ML estimates for materials that may not exist (not simulated directly).

We ran ML-DD-r2SCANH with spin-orbit coupling on Ti2Ag3Bi6P3O10 (space group P21/m) and found that its difference between the lowest direct and fundamental band gaps (E_dir − Eg) in DD-r2SCANH is 0.128 eV. When Sr3Ga2P4 (space group C2/c) is calculated with ML-DD-r2SCANH with spin-orbit coupling, the difference between the lowest direct and fundamental band gaps (E_dir − Eg) in DD-r2SCANH is 0.060 eV. We ran ML-DFT-r2SCAN on Mn4Cr2AuS (space group P4/mmm) and found that its interband ε2 at 2 eV is 17.4. When MnTiAs2S2 (space group No. 44) is calculated with ML-DFT-r2SCAN, the product of resistivity and mean free path is 37.8 ×10⁻¹⁶ Ω m². We ran ML-r2SCAN+rVV10 shifted to the HSE06 gap on RaCo2Se3 (space group No. 6) and found that its photon energy hν at the 10 per micron onset of direct absorption is 2.24 eV. When Ni3Sn2Rh4S6 (space group No. 164) is calculated with ML-r2SCAN+rVV10, the DOS at EF is 0.335 per eV per atom. We ran ML-DFT-r2SCAN on Ti3Fe2Ir2Rh (space group P-31m) and found that its ρλ product along the best axis is 17.8 ×10⁻¹⁶ Ω m². When FrTlCu2F8 (space group No. 65) is calculated with ML-r2SCAN+U, the density ρ is 6.06 g/cm3. When Mg2CdPo3 (space group Cc) is calculated with ML-r2SCAN+rVV10 and r2SCAN, the largest longitudinal piezoelectric charge coefficient is 4.2 pC/N. When YAgSe2 (space group No. 156) is calculated with ML-r2SCAN + SOC, the spin-splitting parameter α of the valence band is 0.0939 eV Å. We ran ML-DFT-r2SCAN on Cd2(MoO4)(OH)2 (space group No. 15) and found that its r2SCAN band gap without spin-orbit coupling is 3.44 eV. When Na3Y3ZrS8 (space group No. 166) is calculated with ML-r2SCAN shifted to the HSE06 gap, the ordinary refractive index at 589 nm is 2.49. When Zn4Ni6Ir3Rh3 (space group Pmmm) is calculated with ML-DFT-r2SCAN, the rms Fermi velocity ⟨v_F²⟩^(1/2) is 2.96 ×10⁵ m/s. We ran ML-HSE06+D3 on Ba3Zr2Pb6S2O11 (space group No. 129) and found that its bandgap calculated with spin–orbit coupling (SOC) is 1.65 eV. We ran ML-r2SCAN+rVV10 on Y2In4Se3S6 (space group No. 11) (300 K) and found that its % of heat-carrying phonon scattering from 4ph processes is 15.8. We ran ML-DFT-r2SCAN on PtIr6In (space group Fm-3m) and found that its density ρ is 19.5 g/cm3.